Formula & Space group & Method & Cohesive energy E_c [eV/atom] \\
\hline
CoFeHf2Ir2 & Cmcm, #63 & ML-r2SCAN & 6.74 \\
InSb4 & Ccce & ML-r2SCAN & 2.49 \\
Al2N4ScV & Pmmn, #59 & ML-r2SCAN & 5.92 \\
Ba2Ge2OSe6Zn & P-421m, #113 & ML-r2SCAN & 3.88 \\
Sc2InO & Cmcm & ML-r2SCAN & 5.16 \\
BBe2CuO4 & P-3m1, #164 & ML-r2SCAN & 5.99 \\
AsPY2 & P63/mmc, #194 & ML-r2SCAN & 5.44 \\
Br16Cs3RbY4 & Pca21, #29 & ML-r2SCAN+rVV10 & 3.98 \\
Al9Co3Ga52K8 & Pmma, #51 & ML-r2SCAN+rVV10 & 3.14 \\
GeInLa3 & Fmmm, #69 & ML-r2SCAN & 4.33 \\
CaCu9P4 & P-43m, #215 & ML-r2SCAN & 3.89 \\
NbS2Se4W2 & P3m1, #156 & ML-r2SCAN+rVV10 & 5.31 \\